Machine-learning estimates, not calculations

Crystal  Theory  Remark  Interfacial work of separation [J m⁻²]
Cu (111) on a NdTe (100) substrate  estimated r2SCAN+rVV10  -  1.6
Pm-3m BaSnO3(100) on Fm-3m NiO(100)  estimated r2SCAN+rVV10  -  2.7
P63/mmc Mo2GaC(0001) on Pm-3m LuPd(110)  estimated r2SCAN+rVV10  -  3.6
Hf (0001) on a Sr2NI (0001) substrate  estimated r2SCAN+rVV10  this method failed a lab check: work of separation  0.6
Ir (111)/rutile-structured SiO2 (110) interface  estimated r2SCAN+rVV10  this method failed a lab check: a work of adhesion's change between two substrates  0.8
β-W (110) on a WN (10-10) substrate  estimated r2SCAN+rVV10  -  3.7
CuPd (110)/Sr-terminated SrSnO3 (010) interface  estimated r2SCAN+rVV10  this method failed a lab check: a work of adhesion's change between two substrates  1
CaIn2P2 (10-10) on a Pb2ZrTiO6 (110) [perovskite (100)] substrate  estimated r2SCAN+rVV10  -  0.6
Hf (0001)/Nb2C (01−12) interface  estimated r2SCAN+rVV10  this method has passed no lab check, and failed one on pairs that react  3.8
P4/mmm CuAu(001) on Pnna BiTaO4(010)  estimated r2SCAN+rVV10  this method failed a lab check: work of separation  1.2
Pnma Mg2SiO4(010) on R-3c AlF3(01-12)  estimated r2SCAN+rVV10  -  2
ZrRu (110) on an YPtSb (110) substrate  estimated r2SCAN+rVV10  this method failed a lab check: work of separation  3.3
Be (0001) on a Hf2S (0001) substrate  estimated r2SCAN+rVV10  -  3.7
SmRh (111) on a CaF2 (111) substrate  estimated r2SCAN+rVV10  this method failed a lab check: work of separation  0.8
TaNi3 (100) on a CuBS2 (103) substrate  estimated r2SCAN+rVV10  this method failed a lab check: work of separation  1.9
Im-3m Fe(110) on Fm-3m YP(100)  estimated r2SCAN+rVV10  -  2.4
Ni (110) on a ZnSb2O6 (101) substrate  estimated r2SCAN+rVV10  this method failed a lab check: work of separation  2.1
FeAl3Si2 (001) on an AuSn (10-10) substrate  estimated r2SCAN+rVV10  -  2.2
HfB2 (10-11) on a rhombohedral Ga2O3 (0001) substrate  estimated r2SCAN+rVV10  this method failed a lab check: work of separation  2.1
Sr (001)/B-terminated MgB2 (0001) interface  estimated r2SCAN+rVV10  this method has passed no lab check, and failed one on pairs that react  2.7
F-43m BeTe(110) on Fm-3m Mg2Sn(110)  estimated r2SCAN+rVV10  -  0.3
Fm-3m PaAs(100) on P63/mmc Ti(0001)  estimated r2SCAN+rVV10  -  3.1
Zr (0001) on a CaAg (001) substrate  estimated r2SCAN+rVV10  -  2.1
V (100) on a ScVO4 (110) substrate  estimated r2SCAN+rVV10  this method failed a lab check: work of separation  2.4
LaBO3 (101) on a CuAlS2 (110) substrate  estimated r2SCAN+rVV10  -  0.9
Ti2O3 (0001) on a Ta2N (0001) substrate  estimated r2SCAN+rVV10  -  3.5
ZrTe (10-10) on a LaPt2 (110) substrate  estimated r2SCAN+rVV10  -  1.4
RuSi (110) on a Cu3NbSe4 (110) substrate  estimated r2SCAN+rVV10  -  1.3
CrB4 (001) on a Ta2GaC (0001) substrate  estimated r2SCAN+rVV10  -  5.4
P4/mmm Ba2Nb5O9(001) on P4/mmm SrNb4O6(001)  estimated r2SCAN+rVV10  -  2.6
Pbam Ru5Si3(110) on Pnma PtGe(101)  estimated r2SCAN+rVV10  -  3.7
Ni2Si (001) on a Ba2HfS4 (001) substrate  estimated r2SCAN+rVV10  this method failed a lab check: work of separation  1.4